{"compound": "Sr2CdZnO2S2", "space_group": "P3m1, no. 156", "method": "ML-DFT-r2SCAN", "ΔH_f [eV atom⁻¹]": -1.97}
{"compound": "Mg2CdHgTe2SeO", "space_group": "P-1, no. 2", "method": "ML-DFT-HSE06", "ΔH_f [eV atom⁻¹]": -1.05}